Estimates for ideal, clean interfaces

- Fm-3m KBr(110) on Fm-3m ScN(100): estimated r²SCAN+rVV10 work of separation per unit area 0.32 J/m2